Calculated results with some random noise added

With approximate r2SCAN, we obtain for K migration by the interstitial mechanism in SiC (P63mc) (4H, charge +1) (remark: r2SCAN's barrier changed by -0.42 eV from the smaller supercell to the larger, so it may not be converged in the cell's size; At the highest saddle the closed shell isn't the lowest electronic state) a 2D migration barrier in the (0 0 1) plane of 2.24 eV.